Estimates from a network trained on simulations:

Ga2Sr3N4 [Pnna] / ML-r2SCAN+rVV10 / vibrational free energy at 100 K 50.4 meV atom⁻¹
Sn7InZn7Na7Sb8 [Ibca] / ML-DFT (r2SCAN) / vibrational free energy at 100 K 12.2 meV atom⁻¹